Every entry in this file is a machine-learned estimate of what the listed functional would return, not a calculated or measured result. Some random noise has been added.

Next is In on Si's site next to Na on Si's site in 3C-SiC (F-43m), where ML-estimated HSE06 puts the pairing energy for neutral pair from neutral constituents (positive if bound) at about 0.2 eV.
With ML-estimated HSE06, the pair binding energy (neutral defects, energy cost of separating the pair) for the Sr_Sc-F_O associate in C-type Sc2O3 is 5.00 eV.
ML-estimated HSE06 predicts the neutral-pair binding energy for the first-neighbour pair formed by one Sc atom adsorbed on the sheet and a single B adatom in single-layer MoS2 to be 3.41 eV.
The ML-estimated HSE06 number for the binding energy (positive if they attract) (between neutral defects) of a substitutional In impurity at the B site neighboring a substitutional In impurity at the B site in cubic boron monoarsenide is 0.1 eV.
